compound; space group; functional; bulk modulus B [GPa]
In4SbSe3; I4/mmm; ML-r2SCAN+rVV10; 61